Rough figures, taken from calculations and perturbed at random.

For the pair binding energy (neutral pair from neutral constituents, positive = bound) for the complex formed by a Ga substitutional on Zr and a La substitutional on Zr (Ga_Zr–La_Zr) in monoclinic zirconium dioxide (P2_1/c) (remark: the host may rearrange around Ga_Zr–La_Zr(0)), the approximate HSE06 value is 2.60 eV.
The pair binding energy (neutral pair from neutral constituents, positive = bound) obtained with approximate HSE06 for the complex formed by a Zr substitutional on La and an O monovacancy (Zr_La–V_O) in hexagonal lanthana (remark: a level of Zr_La(0) may be missing) is about -0.05 eV.
The pair binding energy (neutral pair from neutral constituents, positive = bound) for Be on B's site next to a vacancy of B in cubic BAs (F-43m), according to approximate HSE06, is about 0.64 eV.
The pair binding energy (neutral pair from neutral constituents, positive = bound) for the complex formed by a Ga substitutional on Hf and a Mg substitutional on Hf (Ga_Hf–Mg_Hf) in HZO (HfZrO4) (Pc, ordered alloy) (remark: the host may rearrange around Ga_Hf–Mg_Hf(0); the host may rearrange around Mg_Hf(0)), according to approximate HSE06, is 1.0 eV.
The approximate HSE06 pair binding energy (neutral pair from neutral constituents, positive = bound) for the complex formed by a Mo substitutional on W and a N substitutional on S (Mo_W–N_S) in 2H-tungsten disulfide (P6_3/mmc) is about -0.10 eV.
Note on N on C's site next to interstitial H in 4H-SiC (P63mc): pair binding energy (neutral pair from neutral constituents, positive = bound) with approximate HSE06 is 1.85 eV.
The value we adopt for the approximate HSE06 pair binding energy (neutral pair from neutral constituents, positive = bound) of the complex formed by a Nb substitutional on Ti and H at an interstitial site (Nb_Ti–H_i) in anatase (titanium dioxide) is 0.07 eV.
Here the pair binding energy (neutral pair from neutral constituents, positive = bound) for the complex formed by an O substitutional on S and a W substitutional on Mo (O_S–W_Mo) in 2H-molybdenum disulphide (P6_3/mmc) is given by approximate HSE06 as 0.34 eV.
For the complex formed by a F substitutional on O and a N substitutional on O (F_O–N_O) in rutile germania, the approximate HSE06 pair binding energy (neutral pair from neutral constituents, positive = bound) is 2.44 eV.
Within approximate HSE06, the pair binding energy (neutral pair from neutral constituents, positive = bound) for the complex formed by a Ge substitutional on Si and a vanadium substitutional on Si in 4H-silicon carbide comes to -0.3 eV.
